Rough figures, taken from calculations and perturbed at random.

For the segregation energy relative to the bulk for C for Ge in plane 1 (site 6, with 1 Ti, 1 Ge and 2 Si as neighbours) at a contact of amorphous Ti0.50(Si,Ge)0.50 on Si0.5Ge0.5, wide sample 6, the approximate HSE06 + SOC value is -0.73 eV.
In the case of crystalline Hf3WN4 on amorphous HfO2 with 4.5 O/nm² between them (remark: a learned potential made the glass), the unrelaxed interfacial separation energy per unit area from approximate r²SCAN is 4.69 J m⁻².
Entry for Se in place of As at the interface of Al0.5Ga0.5As on GaAs(001) (1.56×10¹⁴ per cm²): approximate HSE E_seg (relative to bulk GaAs) = about -0.06 eV.
Approximate dielectric-dependent hybrid + SOC | β-Al0.25In0.25Ga1.5O3/β-Ga2O3 on β-Al0.5Ga1.5O3(−201) (remark: this method failed a lab check: barrier for holes) | valence-band offset (first layer minus the second layer) | about 0.1 eV
